Surrogate-model predictions

Calculations on a Fe atom at an interstitial site beside a Be interstitial in polar orthorhombic HfO2 with surrogate HSE06 yield a fixed-charge binding energy for Be_i(-2) + Fe_i(-2) → Be_i–Fe_i(-4) of 0.34 eV.
Calculations on the nearest-neighbour configuration of substitutional Sb on the Si site and a single F interstitial in 4H-SiC (P63mc) with surrogate HSE06 (remark: shallow levels aren't counted) yield a (+2/0) level measured from the valence band maximum of 0.41 eV.